Machine-learning estimates for real and hypothetical materials (not first-principles results)

At the ML-DFT-r2SCAN level, lithium silver zirconium fluoride (LiAgZrF$_6$) in P$\bar{3}$1c shows a rigidity modulus of 11.5 GPa.
At the ML-r²SCAN+U level, the (041) surface of Rb3Co2O5 in Cmcm shows a surface formation energy of 0.36 J/m2.
At the ML-r²SCAN, from the Fermi surface level, Th2Sb3Se in P4mm shows a direction-averaged plasma frequency of 4.37 eV.
According to ML-DFT-r2SCAN, a-SiO$_2$/a-HfO$_2$ (Ag oxide layer) (remark: a learned potential made the glass; this method failed a lab check; the HfO2 is largely crystalline) has a ΔVt of -0.945 V.
According to ML-DFT-r2SCAN, the amorphous SiO$_2$/HfO$_2$ interface modified by an oxide layer of 75 at.% Ho and 25 at.% Eu on a cation basis (remark: a learned potential made the glass; this method failed a lab check; the HfO2 is largely crystalline) has a ΔVt of -0.374 V.
According to ML-r²SCANh, sodium silver indium oxide (NaAgIn$_2$O$_4$) in P6$_3$/mmc has a static dielectric constant of 8.4.
At the ML-r²SCAN+D3 level, amorphous Te$_{65}$As$_{18}$Ge$_{17}$ (remark: a learned potential made the glass) shows an estimated energy gap excluding band tails of 1.00 eV.
According to ML-DFT-r2SCAN, cesium thallium oxide (Cs$_3$TlO$_3$) in P2$_1$/c has a rigidity modulus of 9.5 GPa.